Surrogate-model predictions

bixbyite In2O3, single H interstitial paired with a single C interstitial at nearest-neighbour distance
functional: estimated HSE06
binding energy (positive if they attract) (C_i(+4) + H_i(+1) → C_i–H_i(+5)): -1.04 eV